Ag2CdGeO4 in Pna2_1 by ML-r²SCAN => estimated least direct gap slope with log volume 0.12 eV
LaRu in Pm-3m by ML-r²SCAN => states at the Fermi level 0.673 per eV per atom